Surrogate-model predictions

ML-estimated r2SCAN+rVV10 gives the MgNb2O6(100) [Pbcn]/SnWO4(010) [Pnna] interface a work of separation (WoS) of 1.6 J/m².
ML-estimated r2SCAN+rVV10 gives Pnnm CuSe2(001) on P-3m1 Pr2O2S(01-11) (remark: this method failed a lab check: work of separation) a work of separation (WoS) of 0.9 J/m².
ML-estimated r2SCAN+rVV10 predicts that the FeCo(110) [Pm-3m]/YGe(001) [Cmcm] interface has a work of separation (WoS) of 2.6 J/m².
ML-estimated r2SCAN+rVV10 gives Cr(110) on Sn-ended CaSnO3(010) (orthorhombic perovskite structure) (remark: this method failed a lab check: a work of adhesion's change between two substrates) an interfacial cleavage energy of 3.4 J/m².
ML-estimated r2SCAN+rVV10 gives the Os(10-11) [P6_3/mmc]/Ti2O(01-11) [P-3m1] interface a work of separation (WoS) of 5.2 J/m².
ML-estimated r2SCAN+rVV10 predicts that Fm-3m CoSi2(111) on Pa-3 PdSb2(100) has a work of separation (WoS) of 1.6 J/m².
ML-estimated r2SCAN+rVV10 gives Fd-3m YIr2(110) on Fm-3m MgS(100) (remark: this method failed a lab check: work of separation) a work of separation (WoS) of 1.7 J/m².
ML-estimated r2SCAN+rVV10 predicts that P4/mbm V3B2(110) on Pnma BaCu2S2(001) (remark: this method failed a lab check: work of separation) has a work of separation (WoS) of 3.9 J/m².
ML-estimated r2SCAN+rVV10 predicts that the YSi(001) [Cmcm]/ZnO(10-10) [P6_3mc] interface (remark: this method failed a lab check: work of separation) has a work of separation (WoS) of 2.4 J/m².
ML-estimated r2SCAN+rVV10 gives the V3B4(110) [Immm]/KHoS2(0001) [R-3m] interface (remark: this method failed a lab check: work of separation) a work of separation (WoS) of 0.4 J/m².
ML-estimated r2SCAN+rVV10 gives Li(110) on top of CoO-terminated delafossite-structured PtCoO2(01−11) (remark: this method has passed no lab check, and failed one on pairs that react) an interfacial cleavage energy of 2.7 J/m².
ML-estimated r2SCAN+rVV10 predicts that the As2Te3(100) [C2/m]/KBrO3(11-20) [R3m] interface has a work of separation (WoS) of 0.2 J/m².